Compound	Space group	Theory	Result
C$_{6}$H$_{4}$Ag$_{2}$N$_{2}$O$_{5}$	P2$_{1}$/c	ML-r²SCAN+rVV10 shifted to the HSE06 gap	predicted offset of the absorption onset above the band gap 0.102 eV
Hf$_{2}$GeO$_{2}$	R$\bar{3}$m	ML-r²SCAN	electrical resistivity times electron MFP 33.7 ×10⁻¹⁶ Ω m²